# Neural-network predictions

## SrP7 [I41/acd]
ML-DFT-r2SCAN results
estimated bandgap energy: 1.30 eV

## ZrGe/GaN(000-1)
ML-DFT-r2SCAN results
interface energy: 0.89 J/m^2

## amorphous SiO2/HfO2 with an oxide layer of 50% Tm and 50% Y
ML-DFT-r2SCAN results
remark: a learned potential made the glass; this method failed a lab check; the HfO2 is largely crystalline
threshold voltage shift ΔV_th: -0.318 V

## β-Ga1.5Al0.5O3–β-Al0.5In0.25Ga1.25O3 heterointerface, pseudomorphic on β-Al1.25In0.5Ga0.25O3(010)
an ML model of a dielectric-dependent hybrid+SOC results
remark: this method failed a lab check
electron barrier from β-Al0.5Ga1.5O3 into β-Al0.5In0.25Ga1.25O3: -0.23 eV

## calcium yttrium ruthenium oxide Ca3YRu2O9 [#194], (10-13) slab, from the bulk band edges
ML-DFT-r2SCAN results
IP: 4.32 eV

## Li3Ho13O10N6 [#47]
ML-DFT-r2SCAN results
remark: 4f levels left out
estimated bandgap energy: 0.00 eV

## amorphous SiO2/HfO2 with an oxide layer of 50% Ca and 50% Tm
ML-DFT-r2SCAN results
remark: a learned potential made the glass; this method failed a lab check; the HfO2 is largely crystalline
threshold voltage shift ΔV_th: -0.597 V

## intermetallic Sn5In [#38]
ML-DFT-r2SCAN results
ΔH_f: 0.09 eV per atom

## amorphous Si43Zn36Sr21 oxide
ML-r2SCAN+rVV10 results
remark: a learned potential made the glass
formation energy: -2.66 eV per atom

## 1L-PtS2 in contact with Hf(10-10)
ML-r2SCAN+rVV10 results
ideal work of separation (unrelaxed): 6.37 J/m^2

## Ca2Ge3As2W3O19 [#164]
ML-HSE06, on the structure from r2SCAN+U results
ε_∞ (HSE06): 3.94

## gold indium germanide AuIn6Ge2 [#189]
ML-DFT-r2SCAN results
modulus of rigidity (G): 10.5 GPa

## K/AlGaN2(000-1)
ML-DFT-r2SCAN results
interface energy: 1.85 J/m^2

## a-Mg54Mo46
ML-DFT-r2SCAN results
remark: a learned potential made the glass
formation energy: 0.31 eV per atom

## non-crystalline HfO2–ZrO2–BaO (55 mol% HfO2, 24 mol% ZrO2, 21 mol% BaO)
ML-r2SCAN+rVV10 results
remark: a learned potential made the glass
formation energy: -3.65 eV per atom

## LaScO3–BaTiO3 heterointerface, pseudomorphic on KTaO3(001)
an ML model of a dielectric-dependent hybrid+SOC results
remark: this method failed a lab check
electron barrier from LaScO3 into BaTiO3: -2.83 eV